# Machine-learning estimates for materials that may not exist

formula	space group	case	functional	remark	result
orthorhombic Cu2 Ge1 S2 Te1	Imm2	Mg_Cu defect	an ML model of the study of a defect (r²SCAN, against HSE06's band edges)	further charges may be stable	defect's formation energy in mid-gap, under the growth that favours it 0.77 eV
monoclinic C2 F6 O1	C2	-	ML-r2SCAN	-	hole mass 16.8 m_e
LaPO4(010) with an Ir(111) overlayer	-	-	ML-r²SCAN+rVV10	this method failed a lab check	work of separation 0.71 J/m²
orthorhombic Ga1 Pb3 Pt4	Pmmn	-	ML-r2SCAN	-	energy of formation -0.35 eV/atom
monoclinic Al4 Ni2 Se7 Ti2(100) surface	P21/m	-	ML-rev-vdW-DF2	-	work function 4.83 eV
rhombohedral In1 O9 Pb3 Ti2 Y1	R3m	-	ML-HSE06	-	electronic permittivity 6.01
tetragonal Ag1 Al1 Hg2 S4	I-42m	Hg_Al defect	ML-r²SCAN with HSE06 band edges	further charges may be stable	transition level above valence band (0/-1) 0.49 eV
amorphous Ta43Ti42Si15 oxide	-	-	ML-r²SCAN+rVV10	a learned potential made the glass	formation energy -3.10 eV/atom